Estimates for ideal, clean interfaces

formula	method	remark	work of separation [J/m^2]
film of tetragonal La2Pd2O5(100) on hexagonal ScAl3C3(0001)	ML-predicted r²SCAN+rVV10	-	2.22
film of cubic lead(110) on hexagonal CaIn2P2(0001)	ML-predicted r²SCAN+rVV10	this method failed a lab check: work of separation	1.35
magnesium tungstate (010) (wolframite type) with a strontium(001) overlayer	ML-predicted r²SCAN+rVV10	this method failed a lab check: a work of adhesion's change between two substrates	0.88
I-4 Zr3Te(110) on Pnma PrScO3(001)	ML-predicted r²SCAN+rVV10	this method failed a lab check: work of separation	2.06
Sr-terminated strontium stannate (010) (orthorhombic perovskite type) with a tantalum(110) overlayer	ML-predicted r²SCAN+rVV10	this method failed a lab check: a work of adhesion's change between two substrates	1.61
film of trigonal dititanium oxide (10-10) on orthorhombic AgCd2GaS4(010)	ML-predicted r²SCAN+rVV10	this method failed a lab check: work of separation	2.74
film of rhombohedral NaHoS2(10-14) on cubic cesium lead chloride (100)	ML-predicted r²SCAN+rVV10	-	0.64
film of tetragonal NbGa3(001) on cubic lead sulfide (100)	ML-predicted r²SCAN+rVV10	this method failed a lab check: work of separation	1.17